Crystal & Method & Remark & Unrelaxed work of separation [J/m²] \\
\hline
Ir deposited on amorphous HfSiO4 & ML-DFT-r2SCAN & a learned potential made the glass & 0.90 \\
crystalline Ti3Hf deposited on amorphous Al2O3, interfacial oxygen 2 nm⁻² & ML-DFT-r2SCAN & a learned potential made the glass & 3.65 \\
Zr3Nb deposited on amorphous HfSiO4 & ML-DFT-r2SCAN & a learned potential made the glass & 2.82 \\
crystalline MoZrP2 deposited on amorphous Al2O3, interfacial oxygen 4.5 nm⁻² & ML-DFT-r2SCAN & a learned potential made the glass & 3.01 \\
largely disordered MoRe deposited on amorphous HfO2 & ML-DFT-r2SCAN & a learned potential made the glass & 2.95 \\
LuTa deposited on amorphous Al2O3 & ML-DFT-r2SCAN & a learned potential made the glass & 3.59 \\
crystalline Ti3Pt on amorphous ZrO2 with 4.5 O/nm² between them & ML-DFT-r2SCAN & a learned potential made the glass & 4.36 \\
Be3Cd deposited on amorphous HfO2 & ML-DFT-r2SCAN & a learned potential made the glass & 2.74 \\
Cr3Mo deposited on amorphous SiO2 & ML-DFT-r2SCAN & a learned potential made the glass & 1.80 \\
crystalline Nb3HfC4 on amorphous ZrO2 & ML-DFT-r2SCAN & a learned potential made the glass & 1.91 \\
crystalline W3Ir on amorphous ZrO2 & ML-DFT-r2SCAN & a learned potential made the glass & 3.26 \\
YN deposited on amorphous ZrO2 & ML-DFT-r2SCAN & a learned potential made the glass & 2.58 \\